Estimates from a network trained on simulations for possibly hypothetical materials (not simulated directly).

Within ML-r2SCAN meta-GGA, Sc3CoNi in Pmmn is found to have an atomisation energy per atom of 4.53 eV/atom.
Within ML-r2SCAN meta-GGA, CsLiZrS$_3$ in Cmcm is found to have a maximum phonon gap of 11 1/cm.
Within ML-r²SCAN+rVV10, Sc$_4$BIr$_3$ in I4/mmm is found to have a ρ of 9.9 g/cm³.
Fm-3m Al(111) on Fm-3m PbTe(100) was studied in ML-r²SCAN+rVV10 with HSE06 band edges (remark: this method failed a lab check), where its Schottky barrier height for holes equals 0.73 eV.
Sr$_3$O$_2$(O$_2$) in P2$_1$2$_1$2 was studied in ML-r2SCAN meta-GGA, where its ρ equals 4.75 g/cm³.
Within ML-HSE06 hybrid DFT, Rb2Cs2CdSb2 in R-3m is found to have an estimated direct gap E$_g$,dir with spin-orbit coupling included of 1.31 eV.
RhMoC2 in P63/mmc was studied in ML-r2SCAN meta-GGA, where its C44 equals 141.2 GPa.
Within ML-r2SCAN meta-GGA, ScMnAl$_{15}$N$_{14}$ in P2/m is found to have an atomisation energy per atom of 5.60 eV/atom.